Surrogate-model predictions

Crystal; Theory; Remark; Result
P42/mnm MgF2(110) on R-3m NaLuS2(0001); ML-estimated r2SCAN+rVV10; -; ideal work of separation (W_sep) 0.46 J/m^2
YP(100) deposited on Sr2Ge(001); ML-estimated r2SCAN+rVV10; this method failed a lab check: work of separation; ideal work of separation (W_sep) 0.85 J/m^2
Sr2NI(11-20) deposited on SnS(100); ML-estimated r2SCAN+rVV10; -; ideal work of separation (W_sep) 0.63 J/m^2
InBi(001) deposited on Re(10-10); ML-estimated r2SCAN+rVV10; -; ideal work of separation (W_sep) 2.19 J/m^2
LaS(100) deposited on MnPd(101); ML-estimated r2SCAN+rVV10; -; ideal work of separation (W_sep) 1.86 J/m^2
ZrGeTe4(010) deposited on Pb2O3(100); ML-estimated r2SCAN+rVV10; -; ideal work of separation (W_sep) 0.42 J/m^2
Ru7B3(0001) deposited on PtSe2(0001); ML-estimated r2SCAN+rVV10; -; ideal work of separation (W_sep) 2.19 J/m^2
film of Hf(0001) on NbC(110); ML-estimated r2SCAN+rVV10; this method has passed no lab check, and failed one on pairs that react; separation work 4.96 J/m^2
SrMg(100) deposited on CaCl2(100); ML-estimated r2SCAN+rVV10; this method failed a lab check: work of separation; ideal work of separation (W_sep) 0.38 J/m^2
AgScO2(01-12) deposited on MgO(100); ML-estimated r2SCAN+rVV10; -; ideal work of separation (W_sep) 0.89 J/m^2
KGa3(112) deposited on KCl(100); ML-estimated r2SCAN+rVV10; -; ideal work of separation (W_sep) 0.31 J/m^2
LaH2(110) deposited on ZrRh3(111); ML-estimated r2SCAN+rVV10; -; ideal work of separation (W_sep) 2.21 J/m^2
ZrGe2(001) deposited on TaMoN(001); ML-estimated r2SCAN+rVV10; -; ideal work of separation (W_sep) 1.55 J/m^2
Cu3Al(100) deposited on LaCu2(10-10); ML-estimated r2SCAN+rVV10; -; ideal work of separation (W_sep) 2.73 J/m^2
ZnSiN2(010) deposited on tetragonal HfO2(100); ML-estimated r2SCAN+rVV10; -; ideal work of separation (W_sep) 1.99 J/m^2
Mo3Te4(01-12) deposited on MgI2(0001); ML-estimated r2SCAN+rVV10; this method failed a lab check: work of separation; ideal work of separation (W_sep) 0.15 J/m^2